Crystal  Symmetry  Functional  Mean ε2 over 800–2500 nm (interband only, no Drude term)
Sr3Ca9Sn12Bi8Au4  R3m, No. 160  ML-r2SCAN+rVV10  15.1
Ti4Sn2NiN  P-3m1, No. 164  ML-r2SCAN  38.8
La2Te  P-3m1, No. 164  ML-r2SCAN+rVV10  32.2
W8OsSi18  P-3m1, No. 164  ML-r2SCAN  10.3
CaCu2Al5  Immm, No. 71  ML-r2SCAN  24.8
Na9Ge4  Cmcm, No. 63  ML-r2SCAN  12.6
Ag4MgZn8  Pmm2, No. 25  ML-r2SCAN  50.6
VMn5Si2  R-3m  ML-r2SCAN  18.6
La2Pt3Fe5  Ibam  ML-r2SCAN  44.9
Bi3Rh8Au12O4  P4/mmm, No. 123  ML-r2SCAN  38.5
La2InAl7  P4mm, No. 99  ML-r2SCAN  43.2
PrMg2Cu9  P63/mmc, No. 194  ML-r2SCAN  59.2
Mg8Rh2Al  Immm, No. 71  ML-r2SCAN  43.7
Ca3Al2Ge4  C2/m  ML-r2SCAN  11.5
BaRh2In5  Immm, No. 71  ML-r2SCAN  36.1
Co2CGe  P4/mmm, No. 123  ML-r2SCAN  27.1